Formula & Space group & Functional & Modulus of rigidity (G) [GPa] \\
\hline
Ag$_2$NiAlF$_7$ weberite & - & ML-r²SCAN+U & 31.4 \\
Cs$_2$GeS$_3$ & Cc, monoclinic & ML-r²SCAN+rVV10 & 7.0 \\